monoclinic V$_2$KAsO$_8$ (No. 12) / ML-r2SCAN / CBM effective mass: 2.9 m_e
rhombohedral ZnAu$_2$Y$_4$ (No. 166) / ML-r2SCAN / formation energy: -0.64 eV atom⁻¹
amorphous silicon yttrium lanthanum aluminum oxide (Y/(Si+Y+La+Al) = 0.13, La/(Si+Y+La+Al) = 0.09, Al/(Si+Y+La+Al) = 0.03) / ML-HSE06 (remark: a learned potential made the glass) / estimated bandgap energy with band tails included: 5.88 eV
InAs/In$_x$Ga$_{1-x}$Sb (x = 0.3125), coherently strained to (001)-oriented AlAs$_{0.0625}$Sb$_{0.9375}$ / ML-HSE06+SOC (remark: this method failed a lab check) / valence band offset (InAs relative to In$_{0.3125}$Ga$_{0.6875}$Sb): -0.65 eV